{"compound": "ZrSi₂ (021)/ZnIn₂Se₄ (100)", "method": "ML-r²SCAN+rVV10", "interface dipole [eV]": -0.4}
{"compound": "SrGd₂O₄ (100)/TmOI (001)", "method": "ML-r²SCAN+rVV10", "interface dipole [eV]": 0.1}
{"compound": "Zr₃GeO₈ (101)/Nd₂O₃ (0001)", "method": "ML-r²SCAN+rVV10", "interface dipole [eV]": 0.0}
{"compound": "As (0001)/PdS₂ (001)", "method": "ML-r²SCAN+rVV10", "interface dipole [eV]": -0.2}
{"compound": "NbPd₃ (112)/La₄O₄Se₃ (110)", "method": "ML-r²SCAN+rVV10", "interface dipole [eV]": 1.5}
{"compound": "Mg₂Ge (110)/Ge (110)", "method": "ML-r²SCAN+rVV10", "interface dipole [eV]": -0.9}
{"compound": "I-4 Cu2ZnGeTe4(001) on P-1 Te3SeO8(001)", "method": "ML-r²SCAN+rVV10", "interface dipole [eV]": 0.9}
{"compound": "I4/mmm TiAl3(001) on I-42d CdSiAs2(101)", "method": "ML-r²SCAN+rVV10", "interface dipole [eV]": 0.0}
{"compound": "SiGe (110)/KN₃ (100)", "method": "ML-r²SCAN+rVV10", "interface dipole [eV]": 2.2}
{"compound": "MgAl₂O₄ (111)/SiO₂ (101) (P4₁2₁2), fit 3", "method": "ML-r²SCAN+rVV10", "interface dipole [eV]": -4.1}
{"compound": "GaSb (110)/PbS (110)", "method": "ML-r²SCAN+rVV10", "interface dipole [eV]": 0.7}
{"compound": "ε-GaSe (0001)/TeO₂ (101)", "method": "ML-r²SCAN+rVV10", "interface dipole [eV]": -0.1}
{"compound": "Pnma Bi2S3(100) on Fm-3m Mg2Sn(110)", "method": "ML-r²SCAN+rVV10", "interface dipole [eV]": 0.2}
{"compound": "Fm-3m HfN(100) on Fm-3m Ar(110)", "method": "ML-r²SCAN+rVV10", "interface dipole [eV]": 0.2}
{"compound": "TlInTe₂ (110)/SrTa₂O₆ (100)", "method": "ML-r²SCAN+rVV10", "interface dipole [eV]": 0.2}
{"compound": "I-43m Li3NbO4(100) on I-42m Zr3GeO8(001)", "method": "ML-r²SCAN+rVV10", "interface dipole [eV]": -1.0}
{"compound": "Cu (111)/Ca₃V₂O₈ (100)", "method": "ML-r²SCAN+rVV10", "interface dipole [eV]": 1.2}
{"compound": "Nb₂AlC (0001)/NiBr₂ (0001)", "method": "ML-r²SCAN+rVV10", "interface dipole [eV]": -0.2}
{"compound": "GdGaO₃ (110)/CaF₂ (111)", "method": "ML-r²SCAN+rVV10", "interface dipole [eV]": 0.3}
{"compound": "SrN₆ (113)/InTaO₄ (111̄)", "method": "ML-r²SCAN+rVV10", "interface dipole [eV]": -0.6}
{"compound": "MgI₂ (0001)/MgF₂ (100)", "method": "ML-r²SCAN+rVV10", "interface dipole [eV]": -0.1}
{"compound": "SiTe₂ (0001)/Si₂CN₄ (100)", "method": "ML-r²SCAN+rVV10", "interface dipole [eV]": -0.5}
{"compound": "BaF₂ (111)/AgCd₂GaS₄ (100)", "method": "ML-r²SCAN+rVV10", "interface dipole [eV]": -1.2}
{"compound": "Nb (110)/BaMoO₄ (001), fit 2", "method": "ML-r²SCAN+rVV10", "interface dipole [eV]": 1.5}
{"compound": "Fm-3m CsF(110) on F-43m ZnTe(110)", "method": "ML-r²SCAN+rVV10", "interface dipole [eV]": -2.1}
{"compound": "Lu₂Ti₂O₇ (110)/HgCdO₂ (100)", "method": "ML-r²SCAN+rVV10", "interface dipole [eV]": -0.1}
{"compound": "Cu₂ZnSiTe₄ (001)/SiC₂N₄ (100)", "method": "ML-r²SCAN+rVV10", "interface dipole [eV]": -1.7}
{"compound": "Nb₃Ge (111)/NaInS₂ (101̄4)", "method": "ML-r²SCAN+rVV10", "interface dipole [eV]": 0.0}
{"compound": "Ni₂Si (100)/SiGe (110), fit 2", "method": "ML-r²SCAN+rVV10", "interface dipole [eV]": -0.4}
{"compound": "Ag (110)/Sr₃P₂O₈ (0001)", "method": "ML-r²SCAN+rVV10", "interface dipole [eV]": 1.9}
{"compound": "AlTi₄N₃ (0001)/Si (111)", "method": "ML-r²SCAN+rVV10", "interface dipole [eV]": 0.3}
{"compound": "Ca₄Bi₂O (001)/cubic C (111), fit 2", "method": "ML-r²SCAN+rVV10", "interface dipole [eV]": -2.4}